Estimates, from a fitted model

For each compound: ML-estimated electron effective mass m_e* [m₀]; ML-estimated band gap [electron-volts]; ML-estimated enthalpy of formation from the elements [eV atom⁻¹]
Fd3̄m Cd₁.₄₁Fe₀.₀₄In₁.₁Sn₀.₄₅O₄, 0.210 2.67 -1.7
Ba₃S₈As₂, 0.69 2.44 -1.3
Rb₆Nd₂BeI₁₄, 1.60 3.48 -1.6
Ba₂TmSbO₆, 0.416 4.32 -3.1
CoSb2.99Te0.01, 0.52 0.26 -0.17
Li₂Ge₂S₅, 0.88 3.28 -0.8
CaHo2ZnO5, 0.78 4.76 -3.3
MgGa₂Te₄, 0.415 1.80 -0.60
In₁.₇₂P₀.₀₆₅As₀.₁₉₅S₃, 0.303 2.33 -0.63
Cd₁.₃₃₄Fe₀.₁₁₆In₁.₁Sn₀.₄₅O₄, 0.216 2.64 -1.7
SbTeCl, 0.286 1.37 -0.45
Si₀.₈₅Ge₀.₁₅P, 0.463 1.69 -0.27
C2/m Cs₂RuBr₆, 5.2 1.39 -1.2
Cd1.45In1.056Sc0.044Sn0.45O4, 0.202 2.93 -1.7
Fd3̄m Ca₀.₂₉Cd₁.₁₆Sc₁.₁Sn₀.₄₅O₄, 0.385 3.94 -2.7
LuAgSe₂, 0.408 1.79 -1.3
Rb6K3CaCo3Br17, 27.2 3.00 -1.7
BAgS2, 0.494 3.36 -0.36
C2/m BiO, 0.270 1.02 -1.0
Mo₁.₈Hf₀.₂S₄, 0.83 1.78 -1.0
Zn₀.₇₈Cd₀.₂₂Se, 0.132 2.34 -0.8
ordered In₀.₂₅Ga₀.₇₅Sb, 0.0273 0.51 -0.19
Zn3HgS4, 0.190 2.41 -0.8
P2₁/c Eu₂NdNbO₆, 1.27 1.73 -3.4
ZnCl, 0.52 4.09 -1.2
In0.48Ga0.52N, 0.123 1.86 -0.39
Cd₀.₅₃Hg₀.₄₇Te, 0.0375 0.41 -0.33
Sr0.92La0.08SnO3, 0.372 4.48 -2.6
Ho₂Be₃Sn₃As₈, 0.269 0.68 -0.48
Al0.8Ga0.2N, 0.334 5.32 -1.5
CaGe₂P₂O₂, 0.67 2.28 -1.3
NdTeBr, 0.66 1.80 -1.9